Machine-learning estimates, not calculations

{"formula": "cubic HoTl(100) with a trigonal Ti₃O(10-11) overlayer", "xc": "ML-estimated r²SCAN+rVV10", "W_sep [J m⁻²]": 3.28}
{"formula": "hexagonal LaZn₅(0001) with a rhombohedral PdCoO₂(01-15) overlayer", "xc": "ML-estimated r²SCAN+rVV10", "W_sep [J m⁻²]": 2.96}
{"formula": "cubic CsCl(100) with a fcc Al(100) overlayer", "xc": "ML-estimated r²SCAN+rVV10", "remark": "this method failed a lab check: work of separation", "W_sep [J m⁻²]": 0.4}
{"formula": "orthorhombic Ta₃I₇(001) with an orthorhombic InPO₄(011) overlayer", "xc": "ML-estimated r²SCAN+rVV10", "W_sep [J m⁻²]": 0.17}